These calculated values have been blurred a little, so none is exact

approximate HSE06 run on hafnia in Pca2_1, (Ti_Hf + O_i) complex finished: (0/2−) defect level above the top of the valence band = 2.5 eV